Calculated results with some random noise added

approximate r2SCAN gives diffusing Zr interstitials, q = +4 in rutile SnO2 an energy barrier for diffusion (excluding formation) (along [0 0 1]) of 1.51 eV.
approximate HSE06 gives a complex of an Al atom occupying a Si site and interstitial Li in α-quartz SiO2 (remark: some electrons of Al_Si–Li_i(-2) may be the host's own; the host may rearrange around Li_i(-1)) a pair binding energy at total charge -2 of -0.21 eV.
approximate HSE06 predicts that a nearest-neighbor pair of an O vacancy and the La vacancy in hexagonal La2O3 in P-3m1 (remark: the host may rearrange around v_La–v_O(+1); the host may rearrange around v_La(-1)) has a charge-conserving binding energy for v_La(-1) + v_O(+2) → v_La–v_O(+1) of 1.43 eV.
approximate HSE06 gives N substituting for O and a single Si atom replacing Ge side by side in quartz-type GeO2 a pair binding energy (N_O(+1) + Si_Ge(0) → N_O–Si_Ge(+1)) of -0.31 eV.
approximate HSE06 gives the Ca_Al-Li_Al pair in wurtzite AlN a transition level above valence band (-2/-3) of 2.67 eV.
approximate HSE06 gives the Ca_Al substitutional defect with one Si atom in place of a host Al atom as its nearest neighbour in α-Al2O3 in R-3c (remark: some electrons of Ca_Al–Si_Al(-4) may be the host's own; the host may rearrange around Ca_Al–Si_Al(-4)) a E(-2/-4) − E_VBM of 7.5 eV.
approximate HSE06 gives a complex of substitutional Cl on the O sublattice and Cu on the Zn site in wurtzite ZnO a complex binding energy, Cl_O(+1) + Cu_Zn(0) + e⁻ → Cl_O–Cu_Zn(0) of 1.01 eV.
approximate r2SCAN gives interstitial F in NiSi2 in Fm-3m (fluorite-type) a migration barrier (in all three dimensions) of 0.8 eV.